Surrogate-model predictions

## Si2N2O (Cmc21), S-on-N substitution adjacent to a single C interstitial
surrogate HSE06 results
remark: shallow levels aren't counted
thermodynamic +1/0 level above the valence band: 2.9 eV